Surrogate-model predictions

- Ge (Fd-3m), interstitial barium diffusion, diamond-cubic, charge +2: ML-estimated r2SCAN kinetic barrier to long-range diffusion 1.33 eV
- β-Si3N4, Sc interstitial in charge state +3: ML-predicted r2SCAN migration barrier 0.3 eV
- ZnS, S-site As with an adjacent S vacancy [+3], zinc-blende: surrogate r2SCAN kinetic barrier to long-range diffusion 1.69 eV
- SiGe (F-43m), Al migration by the interstitial mechanism, ordered zinc-blende, charge +3: estimated HSE06 migration barrier 0.89 eV
- Nb (Im-3m), He_i, bcc: estimated r2SCAN migration barrier 0.11 eV
- monoclinic ZrO2, interstitial As in the +1 charge state: ML-HSE06 energy barrier for diffusion (excluding formation) 2.74 eV
- ZnO (P63mc), vanadium migration by the interstitial mechanism, wurtzite, charge 0: estimated r²SCAN migration barrier 0.93 eV
- quartz-type GeO2, interstitial Cr atom in charge state +4: ML-r2SCAN migration energy 0.91 eV
- SiC (P63mc), interstitial As diffusion, 4H, charge +1: estimated r2SCAN migration barrier 2.2 eV
- Co, Y on Co moving with a neighbouring V_Co, hcp: ML-r2SCAN migration barrier 1.38 eV
- Y3Al5O12 (Ia-3d), C atom at an interstitial site carrying total charge -2, garnet: ML-r2SCAN hopping barrier for long-range diffusion 1.32 eV
- BeO, Hf interstitial, q = +4, wurtzite: ML-estimated HSE06 rate-limiting migration barrier 2.7 eV